Machine-learning estimates, not calculations

When Fm-3m TbN(100) on R-3c Fe2O3(0001) is calculated with ML-estimated r2SCAN+rVV10, the ideal work of separation (W_sep) is 2.29 J/m2.
We ran ML-estimated r2SCAN+rVV10 on the tetragonal TaMoN(001)/tetragonal K2PdCl4(001) interface (remark: this method failed a lab check: work of separation) and found that its ideal work of separation (W_sep) is 0.92 J/m2.